Surrogate-model predictions

crystal & theory & remark & work of separation [J/m²] \\
\hline
ScGe(001) [Cmcm] grown on Ba2CaWO6(101) [I4/m] & ML-predicted r2SCAN+rVV10 & this method failed a lab check: work of separation & 1.54 \\
P41212 TeO2(101) on P212121 BaGeO3(001) & ML-predicted r2SCAN+rVV10 & - & 0.61 \\
Ba2ZrS4(001) [I4/mmm] grown on CdS(11-20) [P63mc] & ML-predicted r2SCAN+rVV10 & - & 0.85 \\
R-3m Bi4Se3(0001) on Cmcm Hf3AlN(001) & ML-predicted r2SCAN+rVV10 & - & 2.35 \\
NbSi2(11−21)/Ru(0001) interface & ML-predicted r2SCAN+rVV10 & this method has passed no lab check, and failed one on pairs that react & 5.11 \\
TiN(100) [Fm-3m] grown on CuCrO2(1-102) [R-3m] & ML-predicted r2SCAN+rVV10 & this method failed a lab check: work of separation & 2.12 \\
HfC(100) [Fm-3m] grown on BAs(111)A [F-43m] & ML-predicted r2SCAN+rVV10 & this method failed a lab check: work of separation & 2.2 \\
LaNi2(100) [Fd-3m] grown on K2Se3(010) [Cmc21] & ML-predicted r2SCAN+rVV10 & this method failed a lab check: work of separation & 2.47 \\